Estimates, from a fitted model

# ML-estimated bulk modulus [GPa]; ML-estimated characteristic Debye temperature [kelvin]
Ti0.98Sn0.02O2: 209 740
Mn3As6N8O6: 57 350
Nb3ZrSb5: 113 310
LuSbO4: 171 410
MnSe2S7: 16.7 190
GdO2: 160 400
YFe4Si12: 153 690
ZnHg2O4: 80 190
CrBi4Br3O6: 45.7 200
Zn4Ru2O: 151 320
H3Si3N4Br3: 21.5 270
Eu0.8Ba0.2Fe12O19: 184 530
Cu2O4Pd: 133 350
Y8Ge12Mo2C3N24: 140 490
Be2(MoO3)2(MoO4): 39.4 370
Nd0.75La2.25Te4: 57 190